Machine-learning estimates, not calculations

Hf (0001)/B-terminated ScB2 (0001) (aluminium diboride structure) stack by ML-predicted r2SCAN+rVV10 (remark: this method has passed no lab check, and failed one on pairs that react) -> work of separation 7.8 J m-2
CoB (210) [Pnma] with a Co2B (101) [I4/mcm] overlayer by ML-predicted r2SCAN+rVV10 -> work of separation 4.3 J m-2
In4Se3 (100) [Pnnm] with a SrZn2P2 (10-11) [P-3m1] overlayer by ML-predicted r2SCAN+rVV10 -> work of separation 0.8 J m-2
HfRu (110) [Pm-3m] with a NbN (100) [Fm-3m] overlayer by ML-predicted r2SCAN+rVV10 -> work of separation 3.3 J m-2
V (110)/LaOCl (001) (matlockite structure) stack by ML-predicted r2SCAN+rVV10 (remark: this method failed a lab check: a work of adhesion's change between two substrates) -> work of separation 0.9 J m-2
Cu (001)/SrF2 (111) (fluorite structure) stack by ML-predicted r2SCAN+rVV10 (remark: this method failed a lab check: a work of adhesion's change between two substrates) -> work of separation 0.5 J m-2
Pm-3m HoHg(100) on Pnma SrCaGe(001) by ML-predicted r2SCAN+rVV10 (remark: this method failed a lab check: work of separation) -> work of separation 1.6 J m-2
V5Si3 (101) [I4/mcm] with a TaSe3 (10-2) [P21/m] overlayer by ML-predicted r2SCAN+rVV10 -> work of separation 2.1 J m-2
CaF2 (111) [Fm-3m] with an YB2 (10-11) [P6/mmm] overlayer by ML-predicted r2SCAN+rVV10 (remark: this method failed a lab check: work of separation) -> work of separation 0.8 J m-2
W (110) [Im-3m] with a ScGe (010) [Cmcm] overlayer by ML-predicted r2SCAN+rVV10 -> work of separation 3.2 J m-2
Ba2OTe (001) [P4/nmm] with a PbF2 (111) [Fm-3m] overlayer by ML-predicted r2SCAN+rVV10 -> work of separation 0.5 J m-2
V3Sb (110) [Pm-3n] with a NbIr (101) [P4/mmm] overlayer by ML-predicted r2SCAN+rVV10 -> work of separation 5 J m-2
Fd-3m MgRh2O4(110) on Fd-3m CoCr2O4(110) by ML-predicted r2SCAN+rVV10 -> work of separation 4 J m-2
Na2O (111) [Fm-3m] with a Rh (100) [Fm-3m] overlayer by ML-predicted r2SCAN+rVV10 (remark: this method failed a lab check: work of separation) -> work of separation 0.7 J m-2
SmSI (0001) [R-3m] with a NbN (100) [Fm-3m] overlayer by ML-predicted r2SCAN+rVV10 (remark: this method failed a lab check: work of separation) -> work of separation 0.5 J m-2
Ba2ZnN2 (110) [I4/mmm] with a ZnPdF6 (01-12) [R-3] overlayer by ML-predicted r2SCAN+rVV10 -> work of separation 2.4 J m-2
SnSb2Te4 (0001) [R-3m] with an IrO2 (100) [P42/mnm] overlayer by ML-predicted r2SCAN+rVV10 (remark: this method failed a lab check: work of separation) -> work of separation 0.9 J m-2
Pnma NiGe(001) on Fm-3m TaN(100) by ML-predicted r2SCAN+rVV10 -> work of separation 1.9 J m-2
P21/c MoO2(10-1) on R-3m RbSmS2(10-14) by ML-predicted r2SCAN+rVV10 (remark: this method failed a lab check: work of separation) -> work of separation 0.6 J m-2
NaH (100) [Fm-3m] with a Zr9S2 (001) [I41/amd] overlayer by ML-predicted r2SCAN+rVV10 (remark: this method failed a lab check: work of separation) -> work of separation 1 J m-2
HfC (100) [Fm-3m] with a Fe (110) [Im-3m] overlayer by ML-predicted r2SCAN+rVV10 -> work of separation 3 J m-2
La2O2S (01-11) [P-3m1] with a ScAs (100) [Fm-3m] overlayer by ML-predicted r2SCAN+rVV10 (remark: this method failed a lab check: work of separation) -> work of separation 1.3 J m-2
TaO2 (101) [P42/mnm] with a Sr2Ru3O10 (100) [C2/m] overlayer by ML-predicted r2SCAN+rVV10 -> work of separation 3.3 J m-2
Pb (111)/Ca-terminated CaZrO3 (010) (orthorhombic perovskite structure) stack by ML-predicted r2SCAN+rVV10 (remark: this method failed a lab check: a work of adhesion's change between two substrates) -> work of separation 0.6 J m-2
Gd2BiO2 (103) [I4/mmm] with a WSi2 (110) [I4/mmm] overlayer by ML-predicted r2SCAN+rVV10 -> work of separation 1.8 J m-2
Mo3Ga (100) [Pm-3n] with a Ti3Ge (110) [I-4] overlayer by ML-predicted r2SCAN+rVV10 -> work of separation 4.3 J m-2
SrF2 (110) [Fm-3m] with a HfN (100) [Fm-3m] overlayer by ML-predicted r2SCAN+rVV10 (remark: this method failed a lab check: work of separation) -> work of separation 0.9 J m-2
I4/mmm ZrH2(101) on Pnnm CaCl2(110) by ML-predicted r2SCAN+rVV10 (remark: this method failed a lab check: work of separation) -> work of separation 0.4 J m-2
In(101) on Mo2N(101) (anti-anatase structure) by ML-predicted r2SCAN+rVV10 (remark: this method has passed no lab check, and failed one on pairs that react) -> work of separation 2.2 J m-2
Pb (100) [Fm-3m] with a LaGa2 (10-12) [P6/mmm] overlayer by ML-predicted r2SCAN+rVV10 -> work of separation 1.5 J m-2
Fm-3m Ir2P(111) on Fm-3m CdF2(111) by ML-predicted r2SCAN+rVV10 (remark: this method failed a lab check: work of separation) -> work of separation 0.7 J m-2
Pm-3m NdB6(111) on Pnma SrCaSi(100) by ML-predicted r2SCAN+rVV10 (remark: this method failed a lab check: work of separation) -> work of separation 1 J m-2